monoclinic Ce3In2Sc5Si5Zn4 in Pm, No. 6 | ML-r²SCAN | elastic constant (C44) 60.8 GPa
CdBeSe2 in Cm | ML-r2SCAN shifted to the HSE06 gap | refractive index at 589 nm 2.61